1. Hf3S5Te(0001) slab (space group #156): an ML model of the study of adsorption in HSE06+D4 (starting from r2SCAN's structures) adsorption energy ΔE_H calculated with HSE06+D4 0.91 eV
2. Ca3Ga3Nb2(010) slab (space group #63): ML-RPBE adsorption energy of CO calculated with the RPBE functional -1.45 eV
3. AlV2ZnFe3Ir7 (space group P1), (1-20) surface: ML-DFT-r2SCAN ΔE_H* (r2SCAN) -0.85 eV
4. Al2BiTe4(001) slab (space group #87): ML-DFT-r2SCAN r²SCAN adsorption energy of COOH -0.30 eV
5. Ga3Mg2Si(21-31) slab (space group #160): ML-RPBE ΔE_H (RPBE) -0.01 eV
6. AgHgTi2(110) slab (space group #225): ML-DFT-r2SCAN r²SCAN adsorption energy of NH3 -1.17 eV
7. LiNSb (space group P4/nmm), (101) surface: ML-DFT-r2SCAN r²SCAN adsorption energy of CH3 0.30 eV
8. CNiZr3(031) slab (space group #63): an ML model of the study of adsorption in HSE06+D4 (starting from r2SCAN's structures) energy of adsorption of OH from the D4-corrected HSE06 hybrid functional -2.60 eV
9. In21MoTcZr3(10-13) slab (space group #164): ML-RPBE ΔE_C (RPBE) 2.57 eV
10. Ba6Fe7Ni14P13 (space group I-4m2), (100) surface: ML-RPBE adsorption energy of OH calculated with the RPBE functional -1.25 eV
11. As3CaCu2Ta(011) slab (space group #17): ML-DFT-r2SCAN ΔE_H* (r2SCAN) -0.24 eV
12. BDy5O13Si2(11-1) slab (space group #6): an ML model of the study of adsorption in HSE06+D4 (starting from r2SCAN's structures) adsorption energy ΔE_O calculated with HSE06+D4 2.01 eV
13. NSc2Ti(103) slab (space group #71): ML-BEEF-vdW, on RPBE's structures ΔE_ads of H* (DFT, BEEF-vdW) -0.89 eV
14. Ca4Pd3 (space group C2/c), (110) surface: ML-DFT-r2SCAN r²SCAN adsorption energy of OH -2.29 eV
15. Y2Pd2Te (space group P63/mmc), (0001) surface: ML-DFT-r2SCAN r²SCAN adsorption energy of H2O -1.00 eV
16. Co6SSn3Te(0001) slab (space group #156): ML-RPBE ΔE_N (RPBE) 0.55 eV
17. inverse Heusler CoFe2Ti(110) slab: ML-RPBE ΔE_O (RPBE) -1.59 eV
18. GeMn5Ta2(114) slab (space group #139): an ML model of the study of adsorption in HSE06+D4 (starting from r2SCAN's structures) energy of adsorption of H2O from the D4-corrected HSE06 hybrid functional -0.91 eV
19. TlCo3AgO8 (space group C2/m), (100) surface: ML-RPBE ΔE_Cl (RPBE) 0.63 eV
20. Mg2SSc(101) slab (space group #139): ML-BEEF-vdW, on RPBE's structures ΔE_ads of S* (DFT, BEEF-vdW) -2.73 eV
21. Al7B8Nb8Tl(010) slab (space group #6): an ML model of the study of adsorption in HSE06+D4 (starting from r2SCAN's structures) adsorption energy ΔE_H calculated with HSE06+D4 -0.77 eV
22. NiP2Zr4(130) slab (space group #63): ML-RPBE adsorption energy of CO calculated with the RPBE functional -2.30 eV
23. Cu2CdWS4 (space group Pmn21), (010) surface: an ML model of the study of adsorption in HSE06+D4 (starting from r2SCAN's structures) adsorption energy ΔE_H calculated with HSE06+D4 0.81 eV
24. HfPaRu3Th(0001) slab (space group #156): ML-RPBE ΔE_H (RPBE) -0.53 eV
25. Co3Zr(111) slab (space group #221): ML-RPBE ΔE_N (RPBE) -1.21 eV
26. CIn2Ta3(110) slab (space group #213): an ML model of the study of adsorption in HSE06 (starting from r2SCAN's structures) ΔE_N* (HSE06) -2.17 eV
27. Cu2PdSb8Y4(101) slab (space group #12): ML-RPBE ΔE_H (RPBE) -0.01 eV
28. AlKO8W2(02-21) slab (space group #155): an ML model of the study of adsorption in HSE06+D4 (starting from r2SCAN's structures) energy of adsorption of CH3 from the D4-corrected HSE06 hybrid functional 1.01 eV
29. Cd4TeSe3 (space group R3m), (01-15) surface: an ML model of the study of adsorption in HSE06 (starting from r2SCAN's structures) ΔE_Cl* (HSE06) 0.21 eV
30. Al5Mg2(112) slab (space group #123): ML-RPBE adsorption energy of CO calculated with the RPBE functional -0.56 eV
31. Mn4Mo3Nb3TiV(0001) slab (space group #164): ML-DFT-r2SCAN r²SCAN adsorption energy of CO -2.62 eV
32. As2Hf3Os3Sr(11-21) slab (space group #189): ML-RPBE ΔE_H (RPBE) -1.00 eV